Rough figures, taken from calculations and perturbed at random

[approximate r²SCAN] LaAlO3 (R-3c), Mn migration by the interstitial mechanism, rhombohedral, charge 0, unpaired electrons: 1: barrier to migration in the [1 2 -1] direction = 2.53 eV
[approximate HSE06] HfZrO4 (Pc), N on O's site next to N on O's site, an ordered alloy: (+2/+1) double donor level above the valence band = 1.95 eV
[approximate HSE06] 2H-WSe2 (P63/mmc), O on Se's site next to a vacancy of Se: binding energy E_b for (O_Se–Vac_Se)⁻¹ formed from O_Se⁰ + Vac_Se⁻¹ (energy cost of separating the pair) = 0.5 eV
[approximate HSE06] HfO₂ (No. 29), (La_Hf + Ta_Hf) complex (remark: the host may rearrange around La_Hf–Ta_Hf(+2); the host may rearrange around La_Hf(+1)): binding energy E_b for (La_Hf–Ta_Hf)⁺² formed from La_Hf⁺¹ + Ta_Hf⁺¹ (energy cost of separating the pair) = -0.09 eV
[approximate HSE06] alpha-quartz GeO2 (P3121), N on O's site next to P on Ge's site: (+1/0) donor level above the valence band = 1.79 eV
[approximate HSE06] baddeleyite (ZrO₂), (Al_Zr + Sr_Zr) complex (remark: the host may rearrange around Al_Zr–Sr_Zr(0); the host may rearrange around Sr_Zr(0)): binding energy E_b for neutral defects (energy cost of separating the pair) = 0.99 eV
[approximate HSE06] diamond-cubic Ge (Fd-3m), Al on Ge's site next to B on Ge's site: binding energy E_b for (Al_Ge–B_Ge)⁻² formed from Al_Ge⁻¹ + B_Ge⁻¹ (energy cost of separating the pair) = -0.14 eV
[approximate HSE06] anatase TiO₂, point defect Mg_Ti (remark: the host may rearrange around Mg_Ti(+1)): (+1/0) donor level below the conduction band = 3.01 eV
[approximate HSE06] zinc-blende GaAs (No. 216), (As_Ga + Zn_Ga) complex: binding energy E_b for (As_Ga–Zn_Ga)⁰ formed from As_Ga⁺¹ + Zn_Ga⁻¹ (energy cost of separating the pair) = 0.44 eV
[approximate HSE06] α-Al₂O₃, (Cl_O + Vac_Al) complex (remark: Cl_O–v_Al(+3) can rearrange into a lower defect; Cl_O–v_Al(+2) can rearrange into a lower defect; Cl_O–v_Al can rearrange into a lower defect): (+3/+2) triple donor level above the valence band = -0.04 eV
[approximate HSE06] bixbyite In₂O₃, (Ge_In + Si_In) complex: binding energy E_b for neutral defects (energy cost of separating the pair) = 0.14 eV
[approximate HSE06] SiC (P63mc), Ge migration by the vacancy mechanism, 4H, on Si's site, paired with a vacancy of Si, charge 0, unpaired electrons: 2: E_m (along [2 1 0] and possibly other directions) = 5.48 eV